Surrogate-model predictions

crystal  space group  case  theory  remark  result
polar orthorhombic HfO₂  -  interstitial Pd (Pdᵢ) diffusion, neutral charge state  ML-estimated r2SCAN meta-GGA  -  migration barrier 1.21 eV
4H-SiC  -  N at an interstitial site next to Li at an interstitial site  ML-HSE06 hybrid DFT  shallow levels aren't counted  transition level above valence band (+1/0) 1.08 eV
Ge  -  interstitial Ta (Taᵢ) diffusion, 1- charge state  ML-HSE06 hybrid DFT  -  migration barrier 1.69 eV
baddeleyite (ZrO₂)  -  In replacing Zr next to Ba replacing Zr  surrogate HSE06 hybrid DFT  -  binding energy (positive if they attract) (Ba_Zr(+1) + In_Zr(-1) → Ba_Zr–In_Zr(0)) 0.96 eV
Al1 N1  -  C at an interstitial site next to Ge replacing Al  surrogate HSE06 hybrid DFT  shallow levels aren't counted  transition level above valence band (0/-1) 3.27 eV
rutile GeO2  P42/mnm  Ca on Ge's site next to interstitial H  ML-predicted HSE06 hybrid DFT  -  binding energy (positive if they attract) (Ca_Ge(-2) + H_i(+1) → Ca_Ge–H_i(-1)) 1.35 eV
In1 P1  -  O at an interstitial site next to W replacing In  ML-HSE06 hybrid DFT  -  binding energy (positive if they attract) (Fermi level at the valence band's top) 0.19 eV
C-type Sc₂O₃  -  vacant O site next to Al replacing Sc  ML-HSE06 hybrid DFT  shallow levels aren't counted  transition level above valence band (0/-1) 5.43 eV
N2 O1 Si2  Cmc2₁  Mo replacing Si next to F replacing N  ML-predicted HSE06 hybrid DFT  -  binding energy (positive if they attract) (F_N(+2) + Mo_Si(0) → F_N–Mo_Si(+2)) 0.84 eV
Ga1 N1  -  Li at an interstitial site next to Ta replacing Ga  surrogate HSE06 hybrid DFT  -  binding energy (positive if they attract) (Fermi level at the valence band's top) -0.83 eV
bixbyite In₂O₃  Ia3̄  Zn replacing In next to S replacing O  ML-predicted HSE06 hybrid DFT  -  binding energy (positive if they attract) (Fermi level at the conduction band's bottom) 0.66 eV
As1 Ga1  -  Li at an interstitial site next to Ag replacing Ga  ML-HSE06 hybrid DFT  shallow levels aren't counted  transition level above valence band (0/-1) 0.23 eV
corundum (Al₂O₃)  -  Fe at an interstitial site next to F at an interstitial site  ML-predicted HSE06 hybrid DFT  -  binding energy (positive if they attract) (F_i(-1) + Fe_i(+1) → F_i–Fe_i(0)) 0.82 eV
MgO  Fm-3m  Al on Mg's site next to interstitial F  surrogate HSE06 hybrid DFT  shallow levels aren't counted  transition level above valence band (+2/+1) 0.23 eV
CuAu-I ordered InGaAs₂  P4̄m2  vacant As site next to W replacing In, an ordered alloy  ML-HSE06 hybrid DFT  -  binding energy (positive if they attract) (W_In(+1) + v_As(+1) + e⁻ → W_In–v_As(+1)) 0.18 eV
alpha-quartz SiO₂  -  Cu at an interstitial site next to Cr at an interstitial site  ML-HSE06 hybrid DFT  -  binding energy (positive if they attract) (Fermi level at mid-gap) -0.12 eV
Ga1 In1 O4 Zn1  P2/m  Ti replacing Zn next to Mg replacing Zn, an ordered alloy  ML-predicted HSE06 hybrid DFT  -  binding energy (positive if they attract) (Fermi level at mid-gap) 0.05 eV
C  Fd3̄m  Si substitutional next to a Bi substitutional  estimated HSE06 hybrid DFT  -  binding energy (positive if they attract) (between neutral defects) -1.35 eV
h-BN  P6₃/mmc  Ga replacing N next to Al replacing B  surrogate HSE06 hybrid DFT  -  binding energy (positive if they attract) (Al_B(0) + Ga_N(-1) → Al_B–Ga_N(-1)) 0.97 eV
HfZrO4  Pc  La on Hf's site next to Sc on Zr's site, an ordered alloy  surrogate HSE06 hybrid DFT  shallow levels aren't counted  transition level above valence band (0/-2) 1.26 eV
tetragonal SnO  -  H at an interstitial site next to Mg replacing Sn  ML-estimated HSE06 hybrid DFT  shallow levels aren't counted  transition level above valence band (+1/-1) 0.17 eV
2H-MoS₂  P6₃/mmc  Fe at an interstitial site next to Ge replacing Mo  ML-estimated HSE06 hybrid DFT  shallow levels aren't counted  transition level above valence band (+1/0) 0.08 eV
O1 Zn1  -  vanadium at an interstitial site next to La replacing Zn  ML-estimated HSE06 hybrid DFT  -  binding energy (positive if they attract) (La_Zn(+1) + vanadium_i(+1) + 2 e⁻ → La_Zn–vanadium_i(0)) -0.26 eV
rhombohedral perovskite LaAlO₃  -  C at an interstitial site next to Zn replacing Al  surrogate HSE06 hybrid DFT  shallow levels aren't counted  transition level above valence band (0/-1) 3.23 eV
Cd1 Te1  -  interstitial Ti (Tiᵢ) diffusion, 4+ charge state  surrogate HSE06 hybrid DFT  -  migration barrier 1.3 eV
β-Ga₂O₃  C2/m  O interstitial next to N at an interstitial site  estimated HSE06 hybrid DFT  shallow levels aren't counted  transition level above valence band (+1/0) 2.48 eV